Compound  Theory  Result
Fm-3m Li2S(111) on I41/a SrMoO4(001)  ML-r²SCAN+rVV10 with HSE06 band edges  electron barrier from SrMoO4 into Li2S 1.8 eV
potassium hexachloroplatinate (110)/zinc monoarsenide (100) heterointerface  ML-r²SCAN+rVV10 with HSE06 band edges  electron barrier from ZnAs into K2PtCl6 -0.4 eV
cadmium telluride (110)/lithium zinc nitride (110) heterointerface  ML-r²SCAN+rVV10 with HSE06 band edges  electron barrier from LiZnN into CdTe -0.7 eV
Sr3SiO(100)/lanthanum scandate (100) heterointerface  ML-r²SCAN+rVV10 with HSE06 band edges  electron barrier from LaScO3 into Sr3SiO -0.7 eV
Fm-3m NaBr(100) on P42/nmc ZrO2(001)  ML-r²SCAN+rVV10 with HSE06 band edges  electron barrier from ZrO2 into NaBr 1.0 eV
Fm-3m MgS(100) on Cmcm BaPdS2(110)  ML-r²SCAN+rVV10 with HSE06 band edges  electron barrier from BaPdS2 into MgS 1.7 eV
Fm-3m KCl(100) on P42/mnm Bi2MgO6(110)  ML-r²SCAN+rVV10 with HSE06 band edges  electron barrier from Bi2MgO6 into KCl 5.3 eV
cadmium telluride (100)/Sr3Ti2O7(001) heterointerface  ML-r²SCAN+rVV10 with HSE06 band edges  electron barrier from Sr3Ti2O7 into CdTe -0.6 eV
AlInN2(010) [wurtzite (10-10)]/YAG(110) heterointerface  ML-r²SCAN+rVV10 with HSE06 band edges  electron barrier from Y3Al5O12 into AlInN2 -2.0 eV
rhombohedral molybdenum disulfide (0001)/monoclinic gallium oxide (100) heterointerface  ML-r²SCAN+rVV10 with HSE06 band edges  electron barrier from Ga2O3 into MoS2 -0.4 eV
niobium pentoxide (100)/zinc antimonate (101) heterointerface  ML-r²SCAN+rVV10 with HSE06 band edges  electron barrier from ZnSb2O6 into Nb2O5 1.5 eV
zinc oxide (10-10)/La2Pd2O5(100) heterointerface  ML-r²SCAN+rVV10 with HSE06 band edges  electron barrier from La2Pd2O5 into ZnO -0.9 eV
rubidium tetrafluoroaluminate (001)/lanthanum oxyorthosilicate (10-1) heterointerface  ML-r²SCAN+rVV10 with HSE06 band edges  electron barrier from La2SiO5 into RbAlF4 1.1 eV
bismuth selenide (0001)/tin selenide (010) [Cmcm] heterointerface, fit 2  ML-r²SCAN+rVV10 with HSE06 band edges  electron barrier from SnSe into Bi2Se3 -1.3 eV
thorium oxysulfide (001)/rhombohedral gallium oxide (0001) heterointerface  ML-r²SCAN+rVV10 with HSE06 band edges  electron barrier from Ga2O3 into ThOS -2.0 eV
Pca21 ZrO2(210) on F-43m SiGe(110)  ML-r²SCAN+rVV10 with HSE06 band edges  electron barrier from SiGe into ZrO2 0.3 eV
chromium tribromide (0001)/sodium telluride (111) heterointerface  ML-r²SCAN+rVV10 with HSE06 band edges  electron barrier from Na2Te into CrBr3 -1.9 eV
Cmce P(010) on Pmn21 Cu2CdGeS4(010)  ML-r²SCAN+rVV10 with HSE06 band edges  electron barrier from Cu2CdGeS4 into P -0.3 eV
F-43m BN(111)B on P-3m1 Mg3Sb2(0001)  ML-r²SCAN+rVV10 with HSE06 band edges  electron barrier from Mg3Sb2 into BN 3.3 eV
calcium fluoride (111)/Si3Ge(110) [diamond structure (100)] heterointerface  ML-r²SCAN+rVV10 with HSE06 band edges  electron barrier from Si3Ge into CaF2 2.5 eV
bismuth oxybromide (001)/strontium titanate (100) heterointerface, fit 4  ML-r²SCAN+rVV10 with HSE06 band edges  electron barrier from SrTiO3 into BiOBr -2.0 eV
La2GeI2(0001)/strontium bismuth tantalate (100) heterointerface  ML-r²SCAN+rVV10 with HSE06 band edges  electron barrier from SrBi2Ta2O9 into La2GeI2 0.0 eV
potassium niobate (010)/Ba3P2O8(0001) heterointerface  ML-r²SCAN+rVV10 with HSE06 band edges  electron barrier from Ba3P2O8 into KNbO3 -5.3 eV
Ca4As2O(101)/barium calcium tungstate (101) heterointerface  ML-r²SCAN+rVV10 with HSE06 band edges  electron barrier from Ba2CaWO6 into Ca4As2O 0.7 eV